# A fitted model's guesses for possibly hypothetical materials (not simulated directly)

Task: estimate the ML-r²SCAN+rVV10 result for amorphous tantalum titanium oxide (Ta0.65Ti0.35O2.325) (remark: a learned potential made the glass).
Answer: formation energy -3.1 eV/atom